Learned estimates of DFT results for materials that may not exist (not simulated directly)

When MgBeSi2Sb4 (I-4, #82) is calculated with ML-r2SCAN+rVV10, the isotope-pure κph at T = 300 K, averaged over directions (BTE, r2SCAN) is 23.9 W m⁻¹ K⁻¹.
We ran ML-r2SCAN+rVV10 on Cs2La2PaSe6 (C2/m, #12) (at 300 kelvin) and found that its isotope-pure lattice thermal conductivity (LTC) is 1.34 W m⁻¹ K⁻¹.